Machine-learning estimates, not calculations

ML-HSE06 predicts that substitutional Zn on the Zr sublattice beside W at a Hf site in Hf0.5Zr0.5O2 in hafnia's polar orthorhombic form, with Hf and Zr in alternate (001) planes (remark: shallow levels aren't counted) has a thermodynamic charge transition level (-1/-2) from the valence band of 3.88 eV. ML-estimated HSE06 gives the 1NN complex of the La-on-Si substitution with one Co atom in an interstitial position in ZrSiO4 [I41/amd] (remark: shallow levels aren't counted) a transition level for -1/-2 relative to the VBM of 6.01 eV. ML-predicted HSE06 gives the Fe-on-In substitution immediately neighbouring an empty Ga lattice site in crystalline InGaZnO4, with Ga and Zn ordered in rows (remark: shallow levels aren't counted) a -2/-3 level, VBM-referenced of 1.8 eV. ML-estimated HSE06 gives the Ag_Ga-Si_Ga complex in wurtzite GaN (remark: shallow levels aren't counted) a transition level above valence band (+1/0) of 0.5 eV.